Read every value below as a machine-learned estimate of what the stated method would give, not as a calculation or measurement. Some random noise has been added.

In this work, the relaxed film-substrate work of separation for TaB(111) (CrB structure) coated with CuAu(101), with H at a coverage of 0.21 ML at the boundary (remark: this method has passed no lab check, and failed one on pairs that react) at the ML-estimated r2SCAN+rVV10 level is 2.8 J/m2.
The short answer is that the ML-estimated r2SCAN+rVV10 relaxed work of separation (impurity left on the energetically preferred surface) for Rh(111) bonded to La2SiO5(100) (X1 oxyorthosilicate structure) with 8.6e14 C atoms per square centimetre in between (remark: this method failed a lab check: a work of adhesion's change between two substrates) is 1.0 J/m2.
Modelling Ge (Fd-3m) containing one vanadium atom in an interstitial position attached to a complex of one vacancy and four C on adjoining lattice sites with ML-estimated HSE06, one finds that the trap binding energy (last interstitial only, all species neutral, positive if trapped) is 4.6 eV.
The defect binding energy (pair and separate parts all uncharged, positive means bound) obtained with ML-estimated HSE06 for a defect pair in silicon with the Zr-on-Si substitution next to the Zr-on-Si substitution is 1.99 eV.
The energy of segregation (dopant at the optimal interface site minus dopant in the semiconductor) that ML-estimated r2SCAN assigns to interstitial Cu located at the Si(110)/Sn boundary (remark: an idealized interface) is -1.4 eV.
In the ML-estimated HSE06 description of a defect pair in Hf0.5Zr0.5O2 in hafnia's polar orthorhombic form, with Hf and Zr in alternate (001) planes with a single Pd atom replacing Zr next to one O atom in an interstitial position (remark: all defects neutral), the pairwise binding energy is 0.5 eV.
Method: ML-estimated HSE06; property: defect-pair binding energy; structure: the nearest-neighbour configuration of a vacancy on the O sublattice and a single Cr atom replacing Ge in quartz-type GeO2 (remark: all defects neutral); value: 2.0 eV.
The entry for the Zr interstitial at an interface site in the YCu5 (relaxed from COD 2106139)/Si(001) stack (remark: an idealized interface) records the ML-estimated r2SCAN best-site segregation energy (interface minus semiconductor interior) as -3.0 eV.
Property: interface segregation energy; system: an interface between Y5Ge3 and Si(001) containing a single C interstitial (remark: an idealized interface); ML-estimated r2SCAN value: -3.33 eV.
For a single Co interstitial and the La_Sn substitutional defect side by side in SnO (P4/nmm), we find the ML-estimated HSE06 pair binding energy (neutral charge states, negative if unbound) to be about 0.4 eV.
The ML-estimated r2SCAN result for the work of separation (relaxed separated slabs minus the joined interface, per unit area, with the impurity on its preferred side) of the interface between Pd(111) and ZnWO4(010) (wolframite structure) containing F at a coverage of 0.95 ML (remark: not checked against measurements) is 0.2 J/m².
For the Sn(100)/ZrO2(210) (polar orthorhombic hafnia structure) stack with B impurities at 2.6e14 cm⁻² between the layers (remark: this method failed a lab check: a work of adhesion's change between two substrates), the interfacial work of separation (both surfaces relaxed, impurity retained by the one that binds it more strongly) at the ML-estimated r2SCAN+rVV10 level of theory is 1.1 J/m².
Property: work of separation (relaxed separated slabs minus the joined interface, per unit area, with the impurity on its preferred side); system: the Ti(0001)/SnO2(110) (rutile structure) stack with 5.8 atoms of Si per square nanometre between the layers (remark: not checked against measurements); ML-estimated r2SCAN value: 3.66 J/m2.
Modelling the Ti interstitial as a nearest neighbour of a single Zr atom replacing Si in Si3N4 (P63/m) (remark: all defects neutral) with ML-estimated HSE06, one finds that the binding energy is 0.9 eV.
We report the ML-estimated HSE06 pair binding strength (energy by which the neutral pair lies below its separate neutral constituents) for a complex of a single Ag interstitial and the O interstitial at nearest-neighbour separation in bulk 2H-WS2 as 0.45 eV.
Method: ML-estimated HSE06; property: defect-defect binding energy; structure: interstitial Sc directly beside an interstitial S atom in C (remark: all defects neutral); value: 5.74 eV.
For the nearest-neighbour configuration of Mn occupying one Si site and the Zr_Si substitutional defect in SiGe (F-43m), the pair binding energy (neutral charge states, negative if unbound) expected from ML-estimated HSE06 is 0.68 eV.
The short answer is that the ML-estimated r2SCAN segregation energy (energy change on moving the dopant from inside the semiconductor to its most stable interface site) for a single Ag interstitial at an interface site in the amorphous SiO2/Si(001) stack (remark: an idealized interface; a learned potential made the glass) is about -1.1 eV.
